Estimated by a model fitted to DFT

ML-r2SCAN+rVV10 predicts that the hexagonal Sc₅Si₃(101̄0)/trigonal silicon nitride (101̄0) interface (remark: this method failed a lab check: work of separation) has an interfacial work of separation of 3.51 J/m2.
ML-r2SCAN+rVV10 predicts that the orthorhombic chrome carbide (001)/γ-Ni(100) interface has an interfacial work of separation of 5.07 J/m2.
ML-r2SCAN+rVV10 predicts that the tetragonal molybdenum dioxide (100)/hexagonal YCu₅(101̄0) interface has an interfacial work of separation of 2.46 J/m2.
ML-r2SCAN+rVV10 predicts that the orthorhombic AgCu₂PS₄(010)/monoclinic strontium metaniobate (011) interface has an interfacial work of separation of 0.56 J/m2.
ML-r2SCAN+rVV10 predicts that strontium(001) deposited on O-terminated PtCoO₂(0001) (remark: this method has passed no lab check, and failed one on pairs that react) has an interfacial work of separation of 4.38 J/m2.
ML-r2SCAN+rVV10 predicts that Pnma HfSi(110) on Fm-3m ThN(100) has an interfacial work of separation of 1.84 J/m2.
ML-r2SCAN+rVV10 predicts that the cubic AuZn(110)/cubic ruthenium aluminide (100) interface has an interfacial work of separation of 3.82 J/m2.
ML-r2SCAN+rVV10 predicts that the Chevrel-phase Mo₃Te₄(101̄1)/MAX-phase Zr₂InN(0001) interface has an interfacial work of separation of 2.21 J/m2.
ML-r2SCAN+rVV10 predicts that Pm-3m RuAl(111) on I4/mmm NbGa3(001) has an interfacial work of separation of 4.25 J/m2.
ML-r2SCAN+rVV10 gives the orthorhombic copper monotelluride (001)/monoclinic Ga₄GeO₈(001) interface (remark: this method failed a lab check: work of separation) an interfacial work of separation of 0.33 J/m2.
ML-r2SCAN+rVV10 gives the oP₁₀-CrB₄(001)/rhombohedral alumina(0001) interface (remark: this method failed a lab check: work of separation) an interfacial work of separation of 1.51 J/m2.
ML-r2SCAN+rVV10 predicts that the hexagonal ruthenium(101̄1)/monoclinic bismuth dioxide (100) interface (remark: this method failed a lab check: work of separation) has an interfacial work of separation of 1.78 J/m2.
ML-r2SCAN+rVV10 gives the trigonal germanium dioxide (101̄1)/tetragonal nickel fluoride (100) interface an interfacial work of separation of 1.18 J/m2.
ML-r2SCAN+rVV10 predicts that Fm-3m RbF(100) on P-3m1 Er2O2Se(0001) has an interfacial work of separation of 0.37 J/m2.
ML-r2SCAN+rVV10 gives the cubic silicon(110)/cubic osmium monosilicide (110) interface an interfacial work of separation of 3.05 J/m2.
ML-r2SCAN+rVV10 gives P63/mmc Ti2InN(0001) on I4/mmm Pt2Si(100) an interfacial work of separation of 4.82 J/m2.
ML-r2SCAN+rVV10 predicts that the orthorhombic magnesium tetraboride (101)/hexagonal BaAgP(101̄0) interface has an interfacial work of separation of 1.27 J/m2.
ML-r2SCAN+rVV10 predicts that the tetragonal TiGa₃(001)/cubic lead titanate (110) interface (remark: this method failed a lab check: work of separation) has an interfacial work of separation of 2.09 J/m2.
ML-r2SCAN+rVV10 predicts that the hexagonal BaAg₅(101̄0)/tetragonal titanium diantimonide (101) interface has an interfacial work of separation of 1.4 J/m2.
ML-r2SCAN+rVV10 gives P6/mmm NdGa2(0001) on I-42d AgAlTe2(110) (remark: this method failed a lab check: work of separation) an interfacial work of separation of 1.72 J/m2.
ML-r2SCAN+rVV10 gives Fm-3m PbS(111) on P-3m1 SrZn2P2(0001) an interfacial work of separation of 0.53 J/m2.
ML-r2SCAN+rVV10 gives the orthorhombic platinum digermanide (010)/hexagonal magnesium(101̄1) interface an interfacial work of separation of 1.97 J/m2.
ML-r2SCAN+rVV10 gives the cubic aluminum phosphide (110)/cubic gallium antimonide (110) interface an interfacial work of separation of 0.74 J/m2.
ML-r2SCAN+rVV10 predicts that Im-3m Cr(100) on Pnma BaI2(101) (remark: this method failed a lab check: work of separation) has an interfacial work of separation of 0.44 J/m2.
ML-r2SCAN+rVV10 gives the trigonal Ti₃O(0001)/hexagonal aluminum diboride (0001) interface an interfacial work of separation of 7.23 J/m2.
ML-r2SCAN+rVV10 gives the rhombohedral ZnPdF₆(0001)/hexagonal molybdenum disulfide (0001) interface an interfacial work of separation of 0.39 J/m2.
ML-r2SCAN+rVV10 predicts that the B35 CoSn(101̄0)/cubic potassium chloride (100) interface (remark: this method failed a lab check: work of separation) has an interfacial work of separation of 0.37 J/m2.
ML-r2SCAN+rVV10 gives lanthanum(001) deposited on yttrium monosilicide (010) (remark: this method has passed no lab check, and failed one on pairs that react) an interfacial work of separation of 1.71 J/m2.
ML-r2SCAN+rVV10 gives I4/mmm BaO2(001) on Pcca BiGaO3(001) an interfacial work of separation of 0.64 J/m2.
ML-r2SCAN+rVV10 predicts that Im-3m Ta(100) on P4/nmm ZrS(001) has an interfacial work of separation of 2.49 J/m2.
ML-r2SCAN+rVV10 gives the cubic silver bromide (110)/rhombohedral alumina(0001) interface an interfacial work of separation of 0.94 J/m2.
ML-r2SCAN+rVV10 gives the rhombohedral NaHoS₂(101̄4)/cubic platinum diphosphide (100) interface an interfacial work of separation of 1.06 J/m2.